ML estimates for materials that may not exist (not calculations):

We ran ML-r2SCAN on BeZn₃PtAu₃ [C2/m] and found that its shear modulus is 35.1 GPa.
When cadmium (0001)/1L-GaTe is calculated with ML-r²SCAN+rVV10, the energy per unit area to separate the interface into unrelaxed slabs is 0.35 J/m2.
We ran ML-r2SCAN on ordered NiW₀.₅Mo₀.₅(110) [F4̄3m] and found that its surface energy per unit area is 2.71 J/m2.
We ran ML-r2SCAN on Li₃ZnFeO₄ [R3̄c] (at 300 K) and found that its isotope-pure lattice thermal conductivity (LTC) is 8.0 W/mK.
We ran ML-r²SCAN with HSE06's shift on a-Ge₂₃P₁₁Te₅₅Se₁₁ (remark: a learned potential made the glass; this method failed a lab check) and found that its predicted Tauc band gap is 0.63 eV.
When ScIn₁₇Al₆O₃₆ [R3̄m] is calculated with ML-r2SCAN, the shear modulus is 74 GPa.
We ran ML-r²SCAN+rVV10 on a-Zr₀.₃₅Si₀.₃₃Sr₀.₃₂O₁.₀₀₄N₀.₄₅₁ (remark: a learned potential made the glass) and found that its Young's modulus (Y) is 92 GPa.
We ran ML-r2SCAN on Ac₅O₂ [C2/c] and found that its bulk modulus B is 35.2 GPa.
We ran ML-r2SCAN on a neutral Se vacancy in BiGa4Se3 [Pmmm] (Se-rich) and found that its formation energy is 1.75 eV.
We ran ML-RPBE on ZrV₆P₄(101) [C2/m] and found that its RPBE ΔE_ads(*Cl) is -2.21 eV.
We ran ML-r²SCAN with HSE06 band edges on a C_Mg center in Mg₂CO₄ [P4₁22] (remark: further charges may be stable) and found that its (0/−1) defect level above the top of the valence band is 5.53 eV.
We ran ML-r2SCAN on W at infinite dilution in Mo and found that its solution enthalpy referenced to the pure solute element is -0.18 eV.